# Neural-network predictions for real and hypothetical materials

With ML-r²SCAN, we obtain for the neutral S vacancy in orthorhombic HgBe2S3 in Fdd2, #43 (at the S-rich extreme) a defect formation enthalpy ΔHf of 2.18 eV. With ML-GGA-PBEsol, we obtain for Rh2Se3 in P-31c a room-temperature resistivity of 82 μΩ-cm. Calculations on Zn on Er's site in NaErGeO4 in Pnma (in the growth that favours it most) with ML-r2SCAN with HSE06 band edges (remark: further charges may be stable) yield a ΔHf (EF = E_VBM + Eg/2) of 0.92 eV. With ML-r2SCAN+rVV10, we obtain for the orthorhombic TaSe5 (021) surface in Cmcm, #63 an E_surf of 0.21 J m-2. With ML-r2SCAN+rVV10, we obtain for amorphous Y–In–Ge (45 at.% Y, 29 at.% In and 26 at.% Ge) (remark: a learned potential made the glass) a volumetric mass density of 5.84 g cm⁻³. Calculations on amorphous Nb0.72Ga0.24B0.04Ox with ML-r2SCAN with HSE06's shift (remark: a learned potential made the glass; this method failed a lab check) yield a predicted optical band gap Eg from the Tauc plot of 4.28 eV. With ML-r2SCAN+rVV10 with HSE06 band edges, we obtain for a HfTe2 contact to 1L-GeS (remark: this method failed a lab check) a Schottky barrier Φn of 1.72 eV. Calculations on orthorhombic AuSn4(010)/rhombohedral Bi2Te3(0001) with ML-r2SCAN+rVV10 with HSE06 band edges (remark: this method failed a lab check) yield a Schottky barrier Φn of -0.76 eV. Calculations on amorphous Zn0.51Ca0.39Sn0.1Ox with ML-r2SCAN+rVV10 (remark: a learned potential made the glass) yield a Young's modulus of 86 GPa. With ML-RPBE, we obtain for the hexagonal Ni2VC (10-10) surface in P6_3/mmc, #194 a H adsorption energy (RPBE) of -0.49 eV. With ML-r2SCAN+rVV10, we obtain for a cubic ZnS(110)/Ba2SbCl(10-14) [R-3m] junction (remark: this method failed a lab check) a work of separation (WoS) of 0.61 J m-2. Calculations on C6H18N2Se6S2Zn in C2/c with ML-r2SCAN+rVV10 yield an effective hole mass of 4.7 m_e. Calculations on the (0001) surface of SrPbTeO6 in P312 with ML-r²SCAN yield an E_surf of 0.80 J m-2. Calculations on Ba6Pb12(OH)4S15Br2 in Cm with ML-vdW-DF3-opt2 yield a predicted band gap Eg of 1.16 eV. Calculations on TaAl3 on diamond(001) with ML-r²SCAN yield an interfacial energy of 4.02 J m-2. Calculations on P-site Se in monoclinic In3PTe3 in Cc, #9 with ML-HSE06 (remark: further charges may be stable) yield a transition level ε(0/+1) measured from the VBM of 0.81 eV. Calculations on trigonal RbCu3Se2 in P-3m1, #164 with ML-r2SCAN+rVV10 (remark: without LO-TO splitting) yield an ω_max(Γ) of 318 cm^-1. With ML-r2SCAN+U, we obtain for Ra5Nd8Mn4S21 in I4/m (remark: without LO-TO splitting) an ω_max(Γ) of 339 cm^-1. With ML-r²SCAN, we obtain for rhombohedral CoPt2 in R-3m, #166 a shear elastic modulus of 88 GPa. Calculations on tetragonal CaGe2P2 in P4_2mc, #105 with ML-r²SCAN yield a formation energy from the elements of -0.51 eV/atom. Calculations on TiAl(101) on Mo-ended MoC(0001) (tungsten carbide structure) with ML-r2SCAN+rVV10 (remark: this method failed a lab check) yield an interfacial cleavage energy of 4.42 J m-2. With ML-HSE06 + SOC, we obtain for the junction between In0.25Ga0.75As0.1875Sb0.8125 and InxGa1−xSb (x = 0.375), (001) orientation, at the in-plane lattice constant of In0.625Al0.375As (remark: this method failed a lab check) a conduction band offset of In0.375Ga0.625Sb with respect to In0.25Ga0.75As0.1875Sb0.8125 of 0.12 eV. Calculations on NiCoN4O12 in C2 with ML-r2SCAN+U (remark: without LO-TO splitting) yield an ω_max(Γ) of 1573 cm^-1. Calculations on trigonal anhydrous cesium alum (CsAl(SO4)2) in P-3m1, #164 with ML-r²SCAN (remark: without LO-TO splitting) yield an ω_max(Γ) of 1301 cm^-1. With ML-r2SCAN+rVV10, we obtain for amorphous Mg0.6Ga0.16Zn0.14Hf0.1Ox (remark: a learned potential made the glass) a volumetric mass density of 4.68 g cm⁻³. Calculations on triclinic KMg4Al9Si9O36 in P1, #1 with ML-r²SCAN (remark: without LO-TO splitting) yield an ω_max(Γ) of 1149 cm^-1. Calculations on GaAs0.9375P0.0625/Al0.375Ga0.625P on GaAs(001) with ML-HSE06 + SOC (remark: this method failed a lab check) yield a valence band offset of GaAs0.9375P0.0625 with respect to Al0.375Ga0.625P of 0.50 eV. With ML-r²SCAN, we obtain for the triclinic Y8LaSc7O24 (001) surface in P-1, #2 an ionization potential of 5.49 eV. With ML-HSE06, we obtain for the orthorhombic KRb2BO3 (100) surface in Pnma, #62 (from the bulk band edges) an ionization potential of 3.88 eV. With ML-HSE06, we obtain for monoclinic AgLi3Ti2Se6 in C2/m, #12 a predicted band gap Eg of 0.92 eV. With ML-r2SCAN+U+rVV10, we obtain for Cs2Ti3Tl4Br15 in Cmc21 an electron band mass of 8.3 m_e. With ML-r²SCAN, we obtain for Ge and Ga on each other's sites in LaGaGe in I41md (charge: 0) a formation energy of a close antisite pair of 0.35 eV.